Estimated by a model fitted to DFT

At the estimated r2SCAN+rVV10 level, cubic TiN(100) on an orthorhombic SrGd₂O₄(100) substrate (remark: this method failed a lab check: work of separation) shows a work of separation per unit area of 0.7 J/m2.
According to estimated r2SCAN+rVV10, cubic BaF₂(111) on a cubic GaP(111)A substrate has a work of separation per unit area of 0.63 J/m2.
At the estimated r2SCAN+rVV10 level, rock-salt TbAs(100) on a tetragonal HgCdTe₂(001) [zincblende (100)] substrate (remark: this method failed a lab check: work of separation) shows a work of separation per unit area of 0.54 J/m2.
At the estimated r2SCAN+rVV10 level, cubic LuMg(100) on a MAX-phase Ti₂AlN(0001) substrate shows a work of separation per unit area of 3.04 J/m2.
At the estimated r2SCAN+rVV10 level, rhombohedral B(101̄1) on an orthorhombic Ca₂Ge(100) substrate shows a work of separation per unit area of 2.54 J/m2.
According to estimated r2SCAN+rVV10, α-Ti₃AlC₂(0001) on an orthorhombic SrCO₃(001) substrate (remark: this method failed a lab check: work of separation) has a work of separation per unit area of 0.96 J/m2.
According to estimated r2SCAN+rVV10, rhombohedral NiBr₂(0001) on a trigonal BaMg₂Sb₂(0001) substrate has a work of separation per unit area of 0.33 J/m2.
At the estimated r2SCAN+rVV10 level, cubic AcH₂(111) on a cubic Mo₃Ga(111) substrate shows a work of separation per unit area of 2.71 J/m2.
At the estimated r2SCAN+rVV10 level, P213 PtAl(100) on P42/mnm TaO2(100) shows a work of separation per unit area of 1.56 J/m2.
According to estimated r2SCAN+rVV10, cubic TiPtGe(100) on an orthorhombic Sr₃As₄(110) substrate has a work of separation per unit area of 1.84 J/m2.
According to estimated r2SCAN+rVV10, hexagonal V₂AlC(0001) on a hexagonal Nb₅N₆(0001) substrate has a work of separation per unit area of 2.24 J/m2.
At the estimated r2SCAN+rVV10 level, cubic ScS(100) on a hexagonal Mo₂GaC(0001) substrate shows a work of separation per unit area of 2.59 J/m2.